Properties predicted by machine learning for possibly hypothetical materials (not simulated directly).

CaLa3Pd12 (P4/mmm), Ca and Pd on each other's sites, charge: 0 / ML-r²SCAN / antisite pair formation energy (nearby sites): 1.52 eV
S solute in hcp Co at 500 K / ML-r²SCAN / GB segregation free energy: -0.98 eV